Estimates for ideal, clean interfaces

BaAgP (0001) (P6<sub>3</sub>/mmc) covered by IrO<sub>2</sub> (110) (P4<sub>2</sub>/mnm) | surrogate r²SCAN+rVV10 (remark: this method failed a lab check: work of separation) | ideal work of separation (W<sub>sep</sub>): 1.51 J m-2